Machine-learning estimates for real and hypothetical materials.

Calculations on BaIr2In5 [Immm] with ML-r2SCAN meta-GGA yield a plasma frequency of 3.95 eV.
With ML-r2SCAN+rVV10, we obtain for melt-quenched amorphous Ta0.47B0.15C0.38 (mass density 1.916 g cm⁻³) (remark: a learned potential made the glass) a Young's modulus of 204 GPa.
With ML-r2SCAN+rVV10, we obtain for C12H14NiF2N2O8 [#12] a bulk modulus of 22.4 GPa.
With ML-r2SCAN+rVV10, we obtain for bilayer MnTe2 (remark: this method failed a lab check) a work of separation of 0.384 J/m².
With ML-r2SCAN+rVV10, we obtain for PbBrF(001) deposited on RbIO3(11-20) (remark: this method failed a lab check) a work of separation of 0.28 J/m².
With ML-r2SCAN meta-GGA, we obtain for a-ZrO2 covered by crystalline TaWN2, with 4.5 O/nm² at the interface (remark: a learned potential made the glass; this method failed a lab check) an effective work function of 4.44 eV.
With ML-r2SCAN meta-GGA, we obtain for Hf and Si on each other's sites in HfSi [P213] (charge: 0) an energy to exchange two nearby atoms of 4.62 eV.
With ML-r2SCAN on a learned potential's paths, we obtain for aluminum vacancy migration in G-phase Al12Mn (path: the easiest) a migration barrier of 0.63 eV.
With ML-r2SCAN meta-GGA, we obtain for the (100) surface of CaPbZnWO6 [Pc] an ionization potential of 6.00 eV.
With ML-HSE06 hybrid DFT, we obtain for a lead-on-thallium substitution in Tl6Sc2GeSb4S14 [#12] (remark: further charges may be stable) a transition level above valence band (0/-1) of 1.27 eV.
Calculations on Bi4Ba3 [#198] with ML-r2SCAN+rVV10 yield a shear modulus of 12.8 GPa.
With ML-r2SCAN meta-GGA, we obtain for a-HfSiO4 covered by MoOs (remark: a learned potential made the glass) a unrelaxed work of separation of 1.69 J/m².